Estimates from a network trained on simulations for real and hypothetical materials (not calculations):

At the ML-r2SCAN meta-GGA level, K6Y2Ti3C3O18 [I-42d] shows a high-frequency dielectric constant of 3.08. According to ML-HSE06 hybrid DFT, CaZn7Te30Mo7Pb [P63mc] has a high-frequency dielectric constant of 11.4. At the ML-r2SCAN meta-GGA level, Rb2Sc4I2Br2O5 [Pm] shows a high-frequency dielectric constant of 3.63. According to ML-r2SCAN meta-GGA, CaBe3SiC3N8 [C2/c] has a high-frequency dielectric constant of 3.81. According to ML-HSE06 hybrid DFT, TiTeSe2O8 [Ibca] has a high-frequency dielectric constant of 4.28. According to ML-r2SCAN meta-GGA, LiClF4 [I-4] has a high-frequency dielectric constant of 2.22. At the ML-r2SCAN meta-GGA level, Ge5PdSe3S4 [P-1] shows a high-frequency dielectric constant of 9.0. At the ML-HSE06 hybrid DFT level, the iron gold iodide FeAuI4 [I-4] shows a high-frequency dielectric constant of 5.59.